Machine-learning estimates, not calculations

Formula  Space group  System  Functional  Result
Cu2O  Pn-3m  Y atom at an interstitial site in charge state +3, cuprite  surrogate r2SCAN  long-range migration barrier 0.6 eV
AlAs  F-43m  interstitial Ru atom carrying total charge +4, zinc-blende  ML-r2SCAN  migration barrier 1.83 eV
bixbyite Sc2O3  -  Be on the Sc site paired with a Sc vacancy in charge state -4  ML-r2SCAN  rate-limiting migration barrier 1.93 eV
WS2  P63/mmc  I atom at an interstitial site carrying total charge +1, bulk 2H  surrogate r2SCAN  migration energy 0.81 eV